triclinic PbCl$_{2}$F$_{2}$ (space group P$\bar{1}$) | ML-r2SCAN+rVV10 | hole eff. mass 4 m0
monoclinic Zn$_{4}$Cu$_{3}$Ni$_{2}$Hg$_{3}$O$_{12}$ (space group C2) | ML-r2SCAN+U | elastic shear modulus 28 GPa
monolayer GaTe on Zr(0001) | ML-r2SCAN+rVV10 with HSE06 band edges (remark: this method failed a lab check) | n-type barrier height 0.8 eV
monoclinic Ba$_{8}$Sr$_{2}$Ca (space group C2/m) | ML-r²SCAN | plasma frequency ω$_{p}$ 1.2 eV